Estimated by a model fitted to DFT

Formula & Theory & Remark & W_sep [J/m^2] \\
\hline
TiGe2 (010) (Fddd)/HoRh (110) (Pm-3m) interface & ML-predicted r²SCAN+rVV10 & - & 2.62 \\
PdAs2 (100) (Pa-3)/SrMg2N2 (0001) (P-3m1) interface & ML-predicted r²SCAN+rVV10 & this method failed a lab check: work of separation & 1.2 \\
WB2 (0001) (P6_3/mmc)/NbGe2 (0001) (P6_222) interface & ML-predicted r²SCAN+rVV10 & - & 5.27 \\
NbSe3 (001) (P2_1/m)/TiAlN2 (001) (P4/mmm) [rock salt (100)] interface & ML-predicted r²SCAN+rVV10 & - & 1.48 \\
P31c Ge3N4(10-10) on Fm-3m RbF(100) & ML-predicted r²SCAN+rVV10 & - & 1.04 \\
P-6m2 NbN(10-10) on P4/nmm CuMnAs(001) & ML-predicted r²SCAN+rVV10 & - & 2.33 \\
ZrNi3 (0001) (P6_3/mmc)/MgB2 (10-11) (P6/mmm) interface & ML-predicted r²SCAN+rVV10 & - & 3.52 \\
ZnS (110) (F-43m)/RbErO2 (10-14) (R-3m) interface & ML-predicted r²SCAN+rVV10 & - & 0.7 \\
RuO2 (101) (P4_2/mnm)/Tl (10-10) (P6_3/mmc) interface & ML-predicted r²SCAN+rVV10 & - & 1.09 \\
NbAu2 (10-11) (P6/mmm)/NbSi2 (10-10) (P6_222) interface & ML-predicted r²SCAN+rVV10 & - & 3.19 \\
TaN (100) (Fm-3m)/SnO2 (100) (P4_2/mnm) interface & ML-predicted r²SCAN+rVV10 & this method failed a lab check: work of separation & 3.05 \\
YZn (110) (Pm-3m)/Au (110) (Fm-3m) interface & ML-predicted r²SCAN+rVV10 & - & 3.22 \\
Mo3Si (100) (Pm-3n)/Ru7B3 (10-10) (P6_3mc) interface & ML-predicted r²SCAN+rVV10 & - & 5.51 \\
AlInP2 (112) (P-4m2) [zincblende (110)]/Tl2PtCl6 (110) (Fm-3m) interface & ML-predicted r²SCAN+rVV10 & - & 0.43 \\
CoGa (110) (Pm-3m)/HfTe3 (001) (P2_1/m) interface & ML-predicted r²SCAN+rVV10 & - & 1.55 \\
ZrRu (110) (Pm-3m)/PbTiO3 (100) (Pm-3m) interface & ML-predicted r²SCAN+rVV10 & this method failed a lab check: work of separation & 2.33 \\
TaAs (103) (I4_1md)/Ti (10-11) (P6_3/mmc) interface & ML-predicted r²SCAN+rVV10 & - & 3.98 \\
P-62m Pd2Si(0001) on P-3m1 TiTe2(0001) & ML-predicted r²SCAN+rVV10 & - & 1.28 \\
Ti2C (100) (Fd-3m)/BaAg2 (112) (Imma) interface & ML-predicted r²SCAN+rVV10 & - & 1.78 \\
RuO2 (110) (P4_2/mnm)/SrH2 (001) (Pnma) interface & ML-predicted r²SCAN+rVV10 & this method failed a lab check: work of separation & 2.02 \\
Ru (0001) (P6_3/mmc)/Ta2N (0001) (P-31m) interface & ML-predicted r²SCAN+rVV10 & - & 6.25 \\
ErMg (111) (Pm-3m)/V2GaC (0001) (P6_3/mmc) interface & ML-predicted r²SCAN+rVV10 & - & 3.22 \\
MgI2 (0001) (P-3m1)/SiO2 (101) (P4_12_12) interface & ML-predicted r²SCAN+rVV10 & - & 0.41 \\
HfW2 (110) (Fd-3m)/W (110) (Im-3m) interface & ML-predicted r²SCAN+rVV10 & - & 5.66 \\
SiTe2 (0001) (P-3m1)/Ni (100) (Fm-3m) interface & ML-predicted r²SCAN+rVV10 & - & 2.35 \\
P-4m2 AlInP2(100) [zincblende (110)] on Fm-3m LiBr(100) & ML-predicted r²SCAN+rVV10 & - & 0.45 \\
Al3Sc(111) on V-ended V2AlC(0001) (211 MAX structure) & ML-predicted r²SCAN+rVV10 & this method has passed no lab check, and failed one on pairs that react & 3.92 \\
KErS2 (10-14) (R-3m)/CdSnAs2 (110) (I-42d) interface & ML-predicted r²SCAN+rVV10 & - & 0.49 \\
Nb5N6 (10-10) (P6_3/mcm)/Ti5Al2C3 (0001) (R-3m) interface & ML-predicted r²SCAN+rVV10 & - & 4.1 \\
BaO (100) (Fm-3m)/TiO2 (112) (I4_1/amd) interface & ML-predicted r²SCAN+rVV10 & - & 0.57 \\
β-YF3-type YF3 (111)/Zr (0001) interface & ML-predicted r²SCAN+rVV10 & this method failed a lab check: a work of adhesion's change between two substrates & 1.29 \\
LaZn5 (10-10) (P6/mmm)/Y2C (0001) (R-3m) interface & ML-predicted r²SCAN+rVV10 & - & 2.39 \\